Neural-network predictions for real and hypothetical materials (not calculations)

1. SrCa$_5$ in Cmmm: ML-DFT-r2SCAN plasmonic quality −ε1/ε2 at 633 nm 2.42
2. HfOsSi in P$\bar{6}$2m: ML-DFT-r2SCAN plasmonic quality −ε1/ε2 at 633 nm 0.00
3. Y$_6$Po$_5$ in C2/m: ML-r²SCAN+rVV10 plasmonic quality −ε1/ε2 at 633 nm 0.35
4. Au$_4$PtIn in Cmmm: ML-DFT-r2SCAN plasmonic quality −ε1/ε2 at 633 nm 0.56
5. Rh$_4$PtZn$_5$ in P4/mmm: ML-DFT-r2SCAN plasmonic quality −ε1/ε2 at 633 nm 0.14
6. Nb$_6$RhPt in Pm$\bar{3}$: ML-DFT-r2SCAN plasmonic quality −ε1/ε2 at 633 nm 0.18
7. LaSc2Ga3 in P4/mmm: ML-DFT-r2SCAN plasmonic quality −ε1/ε2 at 633 nm 0.11
8. Ta$_6$Ag$_6$AsPRh$_2$ in I4/mmm: ML-DFT-r2SCAN plasmonic quality −ε1/ε2 at 633 nm 0.10
9. HgNb4C2Bi in P-6m2: ML-DFT-r2SCAN plasmonic quality −ε1/ε2 at 633 nm 0.10
10. Ce$_2$YCrO in P4/mmm: ML-r²SCAN+rVV10 plasmonic quality −ε1/ε2 at 633 nm 0.18
11. Ge$_3$Cu$_2$Zn$_9$ in Immm: ML-DFT-r2SCAN plasmonic quality −ε1/ε2 at 633 nm 0.47
12. Cu$_7$NGe$_2$ in I4/mmm: ML-DFT-r2SCAN plasmonic quality −ε1/ε2 at 633 nm 0.66
13. ZrCu8Zn2 in R3m: ML-DFT-r2SCAN plasmonic quality −ε1/ε2 at 633 nm 0.56
14. Mg2PtH2 in I4/mmm: ML-DFT-r2SCAN plasmonic quality −ε1/ε2 at 633 nm 0.80
15. Nb2MnCo3 in R-3m: ML-DFT-r2SCAN plasmonic quality −ε1/ε2 at 633 nm 0.06
16. BaCr$_2$ in Fd$\bar{3}$m: ML-DFT-r2SCAN plasmonic quality −ε1/ε2 at 633 nm 0.15
17. Sc$_3$Co$_4$Ge$_4$ in Cmmm: ML-DFT-r2SCAN plasmonic quality −ε1/ε2 at 633 nm 0.01
18. Y$_3$ScRh$_8$ in R3m: ML-DFT-r2SCAN plasmonic quality −ε1/ε2 at 633 nm 0.51
19. OYAu$_4$Zn$_2$ in P4/mmm: ML-DFT-r2SCAN plasmonic quality −ε1/ε2 at 633 nm 0.88
20. Ca$_3$Ag$_3$N$_2$ in P$\bar{6}$2m: ML-DFT-r2SCAN plasmonic quality −ε1/ε2 at 633 nm 0.06
21. MgZrCr in P4/nmm: ML-DFT-r2SCAN plasmonic quality −ε1/ε2 at 633 nm 0.17
22. MgZnSn in Pnma: ML-DFT-r2SCAN plasmonic quality −ε1/ε2 at 633 nm 0.04
23. SrLa$_8$Cu$_5$Ag$_3$ in P3m1: ML-DFT-r2SCAN plasmonic quality −ε1/ε2 at 633 nm 0.62
24. CaNiPdCd$_5$ in R$\bar{3}$m: ML-DFT-r2SCAN plasmonic quality −ε1/ε2 at 633 nm 0.61
25. AsAu$_2$Bi$_2$Sb$_2$ in C2/m: ML-r²SCAN+rVV10 plasmonic quality −ε1/ε2 at 633 nm 0.68
26. Y$_8$GaCo$_{16}$Cu$_{16}$Ag$_7$ in Amm2: ML-DFT-r2SCAN plasmonic quality −ε1/ε2 at 633 nm 0.30
27. Ca3MnGe in Cmcm: ML-DFT-r2SCAN plasmonic quality −ε1/ε2 at 633 nm 0.27
28. Sr$_2$Ca$_{12}$Al$_7$ in P$\bar{3}$: ML-DFT-r2SCAN plasmonic quality −ε1/ε2 at 633 nm 0.43
29. YCa$_2$MgAu$_4$ in R$\bar{3}$m: ML-DFT-r2SCAN plasmonic quality −ε1/ε2 at 633 nm 1.44
30. La$_3$CoCu$_2$ in Cmmm: ML-DFT-r2SCAN plasmonic quality −ε1/ε2 at 633 nm 0.09
31. SrLi$_3$Pd$_2$Au in Cmm2: ML-DFT-r2SCAN plasmonic quality −ε1/ε2 at 633 nm 0.48
32. CaCu$_4$Zn$_4$ in I4/m: ML-DFT-r2SCAN plasmonic quality −ε1/ε2 at 633 nm 1.75